Task: estimate the ML-r2SCAN result for Cd dissolved in Mo at 700 K.
Answer: ΔG_seg (bulk → GB) -0.99 eV

Q: What does an ML model of a dielectric-dependent hybrid + spin-orbit coupling give for the La0.5Bi0.5ScO3/SrZrO3 interface, pseudomorphic on BaSnO3(001) (remark: this method failed a lab check)?
A: The VBM of La0.5Bi0.5ScO3 relative to SrZrO3 is 1.09 eV.

Task: estimate the ML-r2SCAN+rVV10 result for CdCs2GeSe4 in I-42m.
Answer: formation enthalpy -0.98 eV atom⁻¹

Task: estimate the ML-r2SCAN result for SmV2TeRhO11 in P-31c.
Answer: optical permittivity ε_opt 4.71

Q: What does ML-r2SCAN+rVV10 give for a-Hf–Sc–Si–O (26.2 at.% Hf, 6.5 at.% Sc, 1.7 at.% Si and 65.6 at.% O) (remark: a learned potential made the glass)?
A: The energy of formation ΔEf is -3.72 eV atom⁻¹.

Q: What does ML-r2SCAN with HSE06 band edges give for indium-site chromium (CrIn) in indium nitride in P6_3mc (remark: further charges may be stable)?
A: The charge-state transition level (0/-) referenced to the VBM is 1.20 eV.

Task: estimate the ML-HSE06+D3 result for GaSeBr in Pmn21.
Answer: formation enthalpy -0.81 eV atom⁻¹

Q: What does ML-r2SCAN give for the (010) Ag2SiTe3 surface in Cc (from the bulk band edges)?
A: The VBM depth below vacuum is 5.10 eV.

Task: estimate the ML-r2SCAN result for hafnium pyroarsenate in P2_12_12_1 (remark: without LO-TO splitting).
Answer: highest optical phonon frequency at Γ 1041 1/cm

Q: What does ML-r2SCAN+rVV10 give for the (001) Cl4N2 surface in P-1?
A: The E_surf is 0.11 J/m^2.

Task: estimate the ML-HSE06 + spin-orbit coupling result for the InGaP (In fraction 0.5)/In0.1875Al0.75Ga0.0625As0.9375Sb0.0625 interface, pseudomorphic on InP(001) (remark: this method failed a lab check).
Answer: CBM of In0.1875Al0.75Ga0.0625As0.9375Sb0.0625 relative to In0.5Ga0.5P 0.32 eV

Q: What does ML-r2SCAN with HSE06 band edges give for tungsten-site nickel (NiW) in tricalcium tungstate in R-3 (remark: further charges may be stable)?
A: The charge-state transition level (+/0) referenced to the VBM is 1.27 eV.

Q: What does ML-RPBE give for the (311) AuMgPtZn surface in F-43m?
A: The ΔE_N (RPBE) is 1.27 eV.

Q: What does ML-r2SCAN+rVV10 give for amorphous Ca42Si36Al22 oxide (remark: a learned potential made the glass)?
A: The density ρ is 2.82 g/cc.

Q: What does ML-r2SCAN give for americium oxychloride in P4/nmm?
A: The average electron effective mass is 4.6 m₀.

Q: What does ML-HSE06 give for LiN2NaSn2 in Pmc2_1?
A: The optical permittivity ε_opt is 6.95.